These calculated values have been blurred a little, so none is exact.

Our approximate DFT-r2SCAN estimate of the band offset shift (GaAs − Ge) for carbon occupying the germanium site at the interface of GaAs grown on (110)-oriented germanium (0.73×10¹⁴ cm⁻²) is about 0.0 eV.
The binding energy E_b (neutral pair from neutral constituents, positive = bound) for a complex of an interstitial Na atom and Sn on the Si site in alpha-quartz silica, according to approximate DFT-HSE06, is 2.6 eV.
The approximate DFT-r2SCAN value of the conduction band offset (Ge relative to Si) for the Ge/Si(110) interface is -0.1 eV.
Entry for a complex of an O vacancy and K on the Sn site in α-tin monoxide (P4/nmm): approximate DFT-r2SCAN binding energy E_b (K_Sn′ + V_O^{••} -> (K_Sn-V_O)^{•}, positive = bound) = 0.89 eV.
When Tl in place of Ge or Si at the interface of Ge on Si(110) (1.59×10¹⁴ per cm²) is treated with approximate DFT-HSE06, the segregation energy relative to bulk silicon is -0.4 eV.
Evaluating the binding energy E_b (neutral pair from neutral constituents, positive = bound) for an oxygen divacancy in hexagonal germania with approximate DFT-HSE06 gives -0.06 eV.
For a complex of an interstitial H atom and Zr on the La site in hexagonal lanthana, the metastable charge-state transition level (+2/+1) referenced to the VBM expected from approximate DFT-r2SCAN is 3.85 eV.
The work of separation per unit area for a 4H SiC (11-20)/Cu2ZnGeS4 (001) stack, according to approximate r2SCAN+rVV10, is about 1.6 J/m².
For a system consisting of Mg migration by the vacancy mechanism in Ta (Im-3m, bcc, on Ta's site, paired with a vacancy of Ta), the approximate DFT-r2SCAN activation energy for diffusion (E_a) is about 3.91 eV.
